Approximate values: calculated results with some random noise added.

When the S-doped Mo Σ11(332) grain boundary (loose and tight sites both substituted) is treated with approximate r2SCAN (VASP, on a learned potential's structure, cutoff ev: 450, mesh ang: 32, semicore: True), the E_seg per defect is about -1.59 eV.
Approximate LDA (Quantum ESPRESSO, on a learned potential's structure) | a Σ13(320) grain boundary in Mo, second form, with C in hole 1 and C in hole 2 and H in hole 3 | E_seg per defect | about -1.8 eV
For the E_seg per defect of a Σ19(116) grain boundary in W, second form, with H for its roomy atom, approximate r2SCAN yields 1.27 eV.
Note on the Cu Σ5(310) GB with interstitial C (site 2) plus C and S substituting for Cu at the loose and tight sites, respectively: E_seg per defect with approximate LDA (VASP, on a learned potential's structure, mesh ang: 32) is about -0.90 eV.
At the approximate LDA (Quantum ESPRESSO, on a learned potential's structure) level, the E_seg per defect for the Σ17(410) boundary in molybdenum (second structure) decorated with one carbon atom in each of cavities 1 and 2 and one oxygen atom substituted on the tightly packed site is about -2.4 eV.
The approximate r2SCAN functional places the E_seg per defect for a vacancy-containing (10-14) GB in Ru (tight site vacant) at -2.30 eV.
The table lists the approximate r2SCAN (Ansatz, on a learned potential's structure, mesh ang: 32) E_seg per defect for the W Σ19(116) GB with S substituting for W at the open site as about -3.2 eV.
What does approximate r2SCAN give for the E_seg per defect of a Σ7 twist (0001) grain boundary in Ru with O in hole 1 and P for its roomy atom? -1.55 eV.
Using approximate r2SCAN (VASP, on a learned potential's structure, cutoff ev: 450, mesh ang: 32, semicore: True), we find that the E_seg per defect for the S-doped W Σ5(310) GB (tight-site substitution) is about -3.19 eV.
If approximate r2SCAN is used for a (11-23) grain boundary in Ru with S at interstitial site 2 and a vacancy at the expanded site, the resulting E_seg per defect is -2.81 eV.
The approximate r2SCAN (VASP, grain ang: 14, mesh ang: 45, relaxed ang: 9) prediction for the E_seg per defect of a Σ11(113) cobalt boundary with its compressed lattice site occupied by P solute is -0.24 eV.
Using approximate r2SCAN, we find that the E_seg per defect for a Σ11(113) grain boundary in Ir with H in hole 1 is about -0.11 eV.
In approximate r2SCAN, the E_seg per defect associated with a (10-15) ruthenium grain boundary decorated with an interstitial S atom in void 3 and a substitutional O atom on the dilated lattice site is -1.06 eV.
Based on approximate HSE06 (Ansatz, on a learned potential's structure, coarse mesh), the E_seg per defect for a Σ5(310) grain boundary in Cu (structure 2) with C at interstitial site 2 is estimated at -0.60 eV.
The E_seg per defect that approximate r2SCAN (VASP, on a learned potential's structure, cutoff ev: 450, mesh ang: 32, semicore: True) assigns to the O-doped Mo Σ3(111) GB (substitution at the open site, 2-fold cell) is about -2.47 eV.
The value we adopt for the approximate r2SCAN (VASP, on a learned potential's structure, cutoff ev: 450, mesh ang: 32, semicore: True) E_seg per defect of a (10-11) grain boundary in Ru with C in hole 1 and C in hole 3 is -0.3 eV.
